Estimates from a network trained on simulations for possibly hypothetical materials:

At the ML-r2SCAN+rVV10 level, Sc$_{10}$H$_{19}$Br$_2$N$_3$ (#4) shows a hole effective mass m$_h$* of 1.3 m0. According to ML-r2SCAN+rVV10, the (11-20) surface of CdSbAs (P3m1) has an electron work function of 4.3 eV. At the ML-r2SCAN with HSE06's shift level, melt-quenched amorphous Zr$_{0.78}$B$_{0.17}$P$_{0.05}$O$_{0.93}$N$_{0.673}$ (remark: a learned potential made the glass; this method failed a lab check) shows an estimated Tauc bandgap E$_g$ of 3.3 eV. At the ML-r2SCAN level, amorphous Fe38B22Si25Hf15 (remark: a learned potential made the glass) shows a formation energy per atom of -0.2 eV atom⁻¹. According to ML-r2SCAN, a-Fe$_{44}$Co$_{44}$B$_{12}$ (remark: a learned potential made the glass; the modulus is about 15% above a fully relaxed glass's) has a Young's modulus (Y) of 165 GPa. According to ML-r2SCAN, CaBi$_2$PtO$_6$ (#15) has a lattice contribution to the thermal conductivity at 300 K (directional average, single isotope per element, r2SCAN + BTE) of 2.8 W m-1 K-1. According to ML-r2SCAN+rVV10, Y6ScIn5S7 (P3m1) has an estimated band-gap energy of 0.0 eV. At the ML-r2SCAN level, the (01-11) surface of Ce2TeS2 (P-3m1) shows a surface energy of 0.5 J/m2. According to ML-r2SCAN+rVV10, bilayer CrTe$_3$ (space group 12) (remark: this method failed a lab check) has a work of separation of 0.42 J/m2. According to ML-r2SCAN+rVV10, melt-quenched amorphous Si$_{0.71}$B$_{0.26}$La$_{0.03}$O$_{0.966}$N$_{0.592}$ (remark: a learned potential made the glass) has a Young's modulus (Y) of 106 GPa. According to ML-r2SCAN, ordered Sc$_{0.25}$Ga$_{0.75}$N (#38) has a high-frequency dielectric constant ε$_∞$ (r2SCAN) of 5.9. At the ML-r2SCAN level, a (120)-oriented surface of YZn (#57) shows an electron work function of 3.3 eV.